Estimates for ideal, clean interfaces

{"compound": "cubic PaAs(100)/tetragonal CdZnTe2(001) [zincblende (100)]", "method": "estimated r2SCAN+rVV10", "remark": "this method failed a lab check: work of separation", "work per unit area to separate the interface into two free surfaces [J/m^2]": 0.7}
{"compound": "cubic Cu(111)/cubic CoSi(100)", "method": "estimated r2SCAN+rVV10", "work per unit area to separate the interface into two free surfaces [J/m^2]": 3.3}
{"compound": "Fdd2 Sr3As4(110) on I4/mmm Rb2HgO2(001)", "method": "estimated r2SCAN+rVV10", "work per unit area to separate the interface into two free surfaces [J/m^2]": 0.3}
{"compound": "orthorhombic YSi(001)/cubic TiRu(110)", "method": "estimated r2SCAN+rVV10", "work per unit area to separate the interface into two free surfaces [J/m^2]": 3}
{"compound": "cubic Ta(110)/cubic Bi12SiO20(110)", "method": "estimated r2SCAN+rVV10", "remark": "this method failed a lab check: work of separation", "work per unit area to separate the interface into two free surfaces [J/m^2]": 3.7}
{"compound": "cubic ZrC(100)/cubic Mo3Ge(100)", "method": "estimated r2SCAN+rVV10", "work per unit area to separate the interface into two free surfaces [J/m^2]": 2.7}
{"compound": "rhombohedral Ti8C5(01-12)/cubic Na(100)", "method": "estimated r2SCAN+rVV10", "work per unit area to separate the interface into two free surfaces [J/m^2]": 0.9}
{"compound": "Fm-3m HfN(100) on Pm-3m BaSnO3(100)", "method": "estimated r2SCAN+rVV10", "remark": "this method failed a lab check: work of separation", "work per unit area to separate the interface into two free surfaces [J/m^2]": 2.9}